Estimates, from a fitted model

For each compound: ML-estimated work function [electron volts]; ML-estimated Debye temperature [K]; ML-estimated average volume per atom [Å³]; ML-estimated melting point [K]; ML-estimated highest phonon frequency [meV]
Rb$_2$SeI$_6$ 5.13 109 41.1 690 23.2
Gd$_{0.49}$Y$_{0.51}$PtMg 3.28 217 21.3 1600 31.2
Ba$_2$ZrTe$_2$S$_2$ 4.16 213 31.1 1700 41.7
PIr 5.36 344 14.25 1700 59.2
Ge$_{0.7}$Al$_{0.3}$ 4.52 336 19.74 750 39.3
GeAs$_2$Se$_6$ 5.20 169 27.2 690 38.1
TeC$_2$N$_2$O$_3$ 5.36 205 15.82 470 261
SnNa$_5$CCl$_3$N$_2$ 4.04 256 20.5 760 161
TmCr$_3$O$_3$ 3.51 439 11.95 1800 73.6
La$_{0.3}$Sr$_{0.7}$B$_6$ 2.53 825 10.36 2800 145
Zr$_{0.97}$S$_{0.1}$Se$_{1.9}$ 5.31 221 24.9 1600 35.0
KEuO$_2$ 3.24 337 16.80 1900 55.8
InAgSnSe$_4$ 5.29 173 27.4 1000 28.9
AlRu$_2$ 4.82 420 13.68 2000 42.1
O2SSb2 5.05 249 18.80 880 71.9
elemental fluorine (F) 6.54 157 15.15 78 137
Nd$_{0.83}$Y$_{0.17}$B$_6$ 3.31 687 10.01 2800 154
Ti2SiC 4.32 714 12.76 2300 80.4
K$_3$VSe$_4$ 4.17 159 31.2 980 46.4
trigonal Cu$_{17}$S$_{18}$ (space group P3$_1$21) 5.45 290 16.75 1000 47.4
In4SbO2 4.17 209 21.0 930 50.4
Fe$_{0.42}$Ti$_2$S$_{1.6}$Se$_{2.4}$ 5.22 281 19.65 1400 44.8
Gd0.5Ce0.5Ni6.2 4.22 361 13.23 1700 41.4
Si0.8Sn0.2 4.89 441 22.5 1200 60.7